ML estimates for real and hypothetical materials (not first-principles results):

Within ML-r2SCAN, CaAsF5 (P2_1/c, #14) is found to have a formation enthalpy of -3.09 eV atom⁻¹.

Al and Te on each other's sites in Te3Al (Fm-3m) (charge: 0) was studied in ML-r2SCAN, where its energy cost of swapping two nearby atoms equals 1.06 eV.

Within ML-r²SCAN+U, Sr6Sm2Fe8O21 (Pbcm, #57) is found to have a hole effective mass mh* of 1.19 m_e.

Zr6GeSb2 (P-62m, #189) was studied in ML-r2SCAN, where its compression modulus equals 120 GPa.

the WSi2 (110)–SnSe monolayer interface was studied in ML-r²SCAN+rVV10, where its rigid work of separation equals 1.54 J m-2.

Within ML-HSE06, the N_{O} defect in Y3IrO6 (R-3, #148) (remark: further charges may be stable) is found to have an acceptor level (0/1-) above Ev of 0.87 eV.

Within ML-r²SCAN+U, ScSnMoO6 (P4_2nm, #102) (remark: without LO-TO splitting) is found to have a highest phonon wavenumber at q = 0 (without LO–TO splitting) of 800 cm-1.

Pd3Hf on amorphous HfSiO4 was studied in ML-r2SCAN (remark: a learned potential made the glass), where its unrelaxed work of adhesion equals 1.08 J m-2.

Y4SiCu2Zn (R-3m, #166) was studied in ML-r2SCAN, where its elastic shear modulus equals 38.3 GPa.

Within ML-r2SCAN, the (001) surface of Pd11Pt20Cu4Au4Zn3 (C2/m) is found to have an E_ads of OOH (r2SCAN) of 4.28 eV.

Within ML-r²SCAN+U, a (100)-oriented surface of SrCr2MoO10 (Pna2_1, #33) is found to have a surface energy per unit area of 0.25 J m-2.

Within ML-HSE06+SOC, the interface of InGaP (In content 50%) with AlGaAs (Al content 43.75%) on GaAs(110) (remark: this method failed a lab check) is found to have a valence-band edge of the first layer above that of the second layer of -0.22 eV.